Surrogate-model predictions for known or invented materials (not calculations):

## InLa₂N₃ [P2₁, monoclinic], Si_In center
ML-HSE06 hybrid DFT results
remark: further charges may be stable
E(0/+1) - E_VBM: 2.20 eV

## F₆GaTa [Ia3̄, cubic], V_Ta center
ML-r²SCAN with HSE06 band edges results
remark: further charges may be stable
E(0/+1) - E_VBM: 0.83 eV

## Ba₃O₉Te₂ [P6₃/mmc, hexagonal], S_O center
ML-HSE06 hybrid DFT results
remark: further charges may be stable
E(0/+1) - E_VBM: 1.54 eV

## PbTi2O6 [C2/m], O vacancy
ML-r²SCAN with HSE06 band edges results
remark: further charges may be stable
E(0/+1) - E_VBM: 2.05 eV